formula, space group, case, method, heat of solution from its element [eV]
Ti, P63/mmc, dilute Mo solute, ML-r²SCAN, 0.6
fcc silver, -, dilute I impurity, ML-r²SCAN, 0.8